La2YIr4Ge3 (P-4m2, no. 115), (110)-oriented surface by ML-r2SCAN meta-GGA -> surface energy 1.32 J/m²
TlRbCl2 (Pnma, no. 62) by ML-HSE06 hybrid DFT -> predicted band gap 4.40 eV
Nb9Ge2As8 (P-6m2), (10-11) surface by ML-r2SCAN meta-GGA -> surface energy 1.64 J/m²
V3Ga (vanadium-gallium) (Pm-3n, no. 223), migration of the vanadium vacancy, path: the easiest by ML-r²SCAN on a learned potential's paths -> migration barrier 0.62 eV